Machine-learning estimates (not first-principles results)

[ML-r2SCAN+rVV10] trigonal GaIn3Te6 (P-31m): enthalpy of formation = -0.3 eV per atom